At the ML-HSE06 level, Hf$_5$CuBa$_{24}$O$_{36}$ (space group P$\bar{1}$) shows a predicted band gap of 1.65 eV.
According to ML-HSE06, Ni$_2$MgAs$_2$ (space group I4/mmm) has a predicted band gap of 0.00 eV.
According to ML-HSE06 with spin–orbit coupling, the Zn$_{0.375}$Cd$_{0.625}$S$_{0.25}$Se$_{0.75}$/In$_{0.5}$Al$_{0.5}$As$_{0.5}$P$_{0.5}$ heterojunction grown on InP(001) (remark: this method failed a lab check) has a valence-band edge of Zn$_{0.375}$Cd$_{0.625}$S$_{0.25}$Se$_{0.75}$ above that of In$_{0.5}$Al$_{0.5}$As$_{0.5}$P$_{0.5}$ of -0.56 eV.
According to ML-r2SCAN, TiRe deposited on Ga$_2$AsP(001) has an interface energy of 0.37 J m⁻².
According to ML-r2SCAN+rVV10, amorphous Sc57Si43 at 2.203 g/cm³ (remark: a learned potential made the glass) has an energy of formation of -0.52 eV/atom.
According to ML-r2SCAN with HSE06 band edges, interstitial hydrogen in lithiowodginite (Ta$_3$LiO$_8$) (defect formation energy minimized over growth conditions) (remark: further charges may be stable) has a defect formation energy at mid-gap of -0.31 eV.
At the ML model of the study of adsorption in HSE06 (starting from r2SCAN's structures) level, the (023) surface plane of Co$_6$Ge$_5$ (space group C2/m) shows a HSE06 adsorption energy of O of 0.12 eV.
At the ML-r2SCAN+rVV10 level, LaOI in bilayer form (remark: this method failed a lab check) shows a work of adhesion of 0.257 J m⁻².
According to ML-r2SCAN+rVV10, single-layer Bi$_2$Se$_3$ in contact with CuZn(110) has an unrelaxed work of separation W$_{sep}$ of 1.03 J m⁻².
According to ML-r2SCAN, SnPd$_5$Sr$_2$ (space group I4/mmm) has an ω$_p$ of 3.21 eV.
At the ML-r2SCAN with HSE06 band edges level, Cl on O's site in La3Mo4O16F (space group P-1) (remark: further charges may be stable) shows a (+1/0) thermodynamic transition level above the valence band edge of 3.73 eV.
At the ML-r2SCAN level, the (0001) surface plane of Ta$_2$CdRa$_3$O$_9$ (space group P$\bar{3}$m1) shows a valence band maximum below the vacuum level of 4.08 eV.
At the ML-r2SCAN+rVV10 level, amorphous Y$_2$O$_3$–Nb$_2$O$_5$–B$_2$O$_3$ (57 mol% Y$_2$O$_3$, 35 mol% Nb$_2$O$_5$, 8 mol% B$_2$O$_3$) (remark: a learned potential made the glass) shows a mass per unit volume of 5.00 g/cm³.
At the ML-r2SCAN with HSE06 band edges level, a selenium vacancy in Mg$_4$P$_6$N$_{12}$Se (space group I$\bar{4}$3m) (remark: further charges may be stable) shows an acceptor ionization energy (0/−1) of 5.29 eV.
According to ML-r2SCAN, MoTa$_3$C$_4$ (space group Pm$\bar{3}$m) has a modulus of elasticity in shear of 222 GPa.
According to ML-HSE06, a neutral O vacancy in Sr2ScSbO6 (space group P21/c) (O-rich) has a defect formation energy of 4.58 eV.